MgCO3(10−14) covered by Sn(100) | ML-r2SCAN+rVV10 with HSE06 band edges | electron barrier: 2.70 eV
Ag(001) on CuAlO2(01−12) (delafossite structure) | ML-r2SCAN+rVV10 with HSE06 band edges | electron barrier: 1.45 eV
Re(0001) on WO3(001) (monoclinic tungsten trioxide structure) | ML-r2SCAN+rVV10 with HSE06 band edges | electron barrier: 0.21 eV
SrF2(111) covered by Co(0001) | ML-r2SCAN+rVV10 with HSE06 band edges | electron barrier: 3.45 eV
LaPO4(010) covered by Zn(0001) | ML-r2SCAN+rVV10 with HSE06 band edges | electron barrier: 3.33 eV
Li-terminated LiAlO2(101) covered by Tl(0001) | ML-r2SCAN+rVV10 with HSE06 band edges | electron barrier: 2.59 eV
Sb(0001) on KCl(001) (rock salt structure) | ML-r2SCAN+rVV10 with HSE06 band edges | electron barrier: 3.60 eV
Ta2O5(110) covered by Fe(110) | ML-r2SCAN+rVV10 with HSE06 band edges | electron barrier: 1.26 eV
AlN(11−20) covered by Au(001) | ML-r2SCAN+rVV10 with HSE06 band edges | electron barrier: 3.32 eV
BiOCl(001) covered by Rh(111) | ML-r2SCAN+rVV10 with HSE06 band edges | electron barrier: 0.05 eV
α-silicon nitride-structured Si3N4(10−10) covered by Fe(110) | ML-r2SCAN+rVV10 with HSE06 band edges | electron barrier: 3.71 eV
Pt(001) on LaAlO3(10−14) (rhombohedral perovskite structure) | ML-r2SCAN+rVV10 with HSE06 band edges | electron barrier: 2.37 eV
NiAl(110) on TiO2(101) (rutile structure) | ML-r2SCAN+rVV10 with HSE06 band edges | electron barrier: 0.39 eV
CaZrO3(001) covered by CuPd(110) | ML-r2SCAN+rVV10 with HSE06 band edges | electron barrier: 2.34 eV
Re(0001) on In2O3(0001) (corundum structure) | ML-r2SCAN+rVV10 with HSE06 band edges | electron barrier: -0.37 eV
Cu(001) on LaGaO3(120) (orthorhombic perovskite structure) | ML-r2SCAN+rVV10 with HSE06 band edges | electron barrier: 2.34 eV
SrMoO4(001) covered by W(110) | ML-r2SCAN+rVV10 with HSE06 band edges | electron barrier: 0.84 eV
Cu2O(111) covered by W(110) | ML-r2SCAN+rVV10 with HSE06 band edges | electron barrier: 1.02 eV
BeO(11−20) covered by Cu(001) | ML-r2SCAN+rVV10 with HSE06 band edges | electron barrier: 4.98 eV
Ta3N5(110) covered by Sb(0001) | ML-r2SCAN+rVV10 with HSE06 band edges | electron barrier: 0.56 eV
SrO(001) covered by CuAu(101) | ML-r2SCAN+rVV10 with HSE06 band edges | electron barrier: 2.77 eV
NaF(110) covered by Al3Sc(111) | ML-r2SCAN+rVV10 with HSE06 band edges | electron barrier: 2.17 eV
SrO(001) covered by Sb(0001) | ML-r2SCAN+rVV10 with HSE06 band edges | electron barrier: 3.51 eV
β-silicon nitride-structured Si3N4(0001) covered by TiAl(101) | ML-r2SCAN+rVV10 with HSE06 band edges | electron barrier: 3.47 eV
LaGaO3(010) covered by Ta(110) | ML-r2SCAN+rVV10 with HSE06 band edges | electron barrier: 1.90 eV
Zn(0001) on Si2N2O(010) (sinoite structure) | ML-r2SCAN+rVV10 with HSE06 band edges | electron barrier: 4.06 eV
Cu(001) on Sr-ended SrZrO3(010) (orthorhombic perovskite structure) | ML-r2SCAN+rVV10 with HSE06 band edges | electron barrier: 1.88 eV
CuZn(110) on GeO2(0001) (quartz structure) | ML-r2SCAN+rVV10 with HSE06 band edges | electron barrier: 0.50 eV
CaCO3(10−14) covered by Ni(111) | ML-r2SCAN+rVV10 with HSE06 band edges | electron barrier: 3.71 eV
MgSiN2(100) covered by Tl(0001) | ML-r2SCAN+rVV10 with HSE06 band edges | electron barrier: 3.26 eV
Nb2O5(100) covered by Na(110) | ML-r2SCAN+rVV10 with HSE06 band edges | electron barrier: 0.18 eV
Na2O(111) covered by Cd(0001) | ML-r2SCAN+rVV10 with HSE06 band edges | electron barrier: 1.74 eV